Neither calculated nor measured, every value below is a machine-learned model's estimate of what the named method would find. Some random noise has been added.

The predicted film-substrate work of separation (including relaxation, with the impurity remaining on the surface where it is more stable) for Bi(0001) deposited over 4.1e14 H atoms per square centimetre on ζ-Fe2N-type Mo2C(111) (remark: not checked against measurements), using ML-predicted r2SCAN, is 1.03 J/m2.
Question: For the interface between Cu(001) and SiO2(101) (α-cristobalite structure) containing Si at 9.8 atoms per nm² (remark: this method failed a lab check: a work of adhesion's change between two substrates), what is the relaxed separation work in ML-predicted r2SCAN+rVV10? Answer: 0.5 J/m2.
With the ML-predicted r2SCAN+rVV10 functional, the separation energy per unit area (after relaxation, impurity kept on the side that minimizes the energy) for the Ta(110)/wurtzite-type AlN(11-20) stack with 1/4 ML of C between the layers (remark: this method failed its lab check) works out to 2.3 J/m2.
Question: For Pt(001) on rutile-type RuO2(100) with 4.8 atoms/nm² of Si trapped beneath the film (remark: this method has passed no lab check, and failed one on pairs that react), what is the relaxed film-substrate work of separation in ML-predicted r2SCAN+rVV10? Answer: 2.2 J/m2.
The short answer is that the ML-predicted r2SCAN relaxed separation energy per unit area for the W(110)/MoSi2(101) (molybdenum disilicide structure) boundary decorated with 4.9 Cl atoms per square nanometre (remark: not checked against measurements) is 0.95 J/m².
Here the work of separation after relaxation for baddeleyite-type ZrO2(111) coated with Ni(111), with a sheet density of 8.1e14 P atoms per cm² at the boundary (remark: not checked against measurements) is given by ML-predicted r2SCAN as 0.01 J/m2.
For the Cr(110)/Ni2Si(100) (Co2Si structure) boundary decorated with 3.9e14 P atoms per square centimetre (remark: this method has passed no lab check, and failed one on pairs that react), the relaxed interfacial work of separation expected from ML-predicted r2SCAN+rVV10 is 3.0 J/m².
ML-predicted r2SCAN+rVV10 interfacial work of separation for an interface holding 6.5e14 N atoms per square centimetre between CuZn(110) and molybdenum disilicide-type WSi2(001) (remark: this method has passed no lab check, and failed one on pairs that react): 2.65 J/m2.
If you need the relaxed adhesion energy (work per area to split the interface, minimized over which surface keeps the impurity) for Ru(0001) deposited over O impurities at 1.6e14 cm⁻² on Si-ended X1 oxyorthosilicate-type La2SiO5(010) (remark: not checked against measurements), ML-predicted r2SCAN gives 0.7 J/m².
